# Predictions of a model fitted to DFT for materials that may not exist (not first-principles results)

Calculations on a-S0.79Ga0.21 with ML-r²SCAN+rVV10 (remark: a learned potential made the glass) yield a formation energy of -0.25 eV/atom.
With ML-r²SCAN, quasi-harmonic to first order, we obtain for La4Sc8Ni9C15 (space group P42/mmc) a mean linear thermal expansion at 300 K by r2SCAN of 7.8 10⁻⁶/K.
Calculations on a F_Se center in monoclinic Se8O15 (space group C2, monoclinic) with ML-DD-RSH-CAM (remark: further charges may be stable) yield a transition level above valence band (+1/0) of 2.23 eV.
Calculations on GaNH3F3 (2L) with ML-r²SCAN+rVV10 (remark: this method failed a lab check) yield a work of separation of 0.538 J/m².
Calculations on orthorhombic Sc8Co2Si10Os17 (space group Cmmm, orthorhombic) with ML-DFT (r2SCAN) yield a bulk modulus of 238 GPa.
With ML-DFT (r2SCAN), we obtain for crystalline AgCu in contact with a-ZrO2, with 4.5 O/nm² at the interface (remark: a learned potential made the glass) a unrelaxed work of separation of 2.81 J/m².
Calculations on a-Y0.54Si0.33Al0.13O1.66 with ML-r²SCAN with HSE06's shift (remark: a learned potential made the glass; this method failed a lab check) yield an estimated Tauc gap of 6.06 eV.
With ML-hybrid DFT (HSE06), we obtain for triclinic WNa2F8 (space group P1, triclinic) an estimated band gap of 5.65 eV.
Calculations on trigonal Pt2ScBaO8 (space group P-3m1, trigonal) with ML-r²SCAN+U yield a formation energy of -1.65 eV per atom.
Calculations on Y migration by the interstitial mechanism in Y7GaP8 (space group F-43m) (charge: 3, path: the easiest) with ML-r²SCAN+rVV10 on a learned potential's paths yield a migration barrier of 1.85 eV.
With ML-r²SCAN+rVV10, we obtain for monoclinic ZrMgAs2Se6 (space group C2/m, monoclinic) a shear modulus of 17.9 GPa.
Calculations on monoclinic Fe4H6C2N2O7 (space group C2/c, monoclinic) with ML-hybrid DFT (HSE06) yield an electronic permittivity of 3.22.
With ML-r²SCAN with HSE06 band edges, we obtain for the TaNi2Ga/AlN(10-10) interface (remark: this method failed a lab check) an electron barrier of 2.68 eV.
Calculations on NaEr2S2NO6F4 (space group P21/c) with ML-DFT (r2SCAN) yield a bulk modulus of 63 GPa.
Calculations on Br on O's site in Ga2O3 (space group C2/m) with ML-DFT (r2SCAN) (remark: further charges may be stable) yield a transition level above valence band (0/-1) of 4.15 eV.
Calculations on the RuSb/InP(110) interface with ML-DFT (r2SCAN) yield an interface energy of 0.55 J/m².